# Machine-learning estimates for possibly hypothetical materials (not calculations)

With ML-r2SCAN, we obtain for the PtTe/Si(100) contact, with segregated C an energy per unit interface area of 0.52 J m-2.